Estimated by a model fitted to DFT

{"compound": "alpha-Al2O3", "space_group": "R-3c", "system": "Hf on Al's site next to Sn on Al's site", "method": "ML-predicted HSE06", "remark": "shallow levels aren't counted", "(0/1-) thermodynamic transition level above the valence band edge [eV]": 7.08}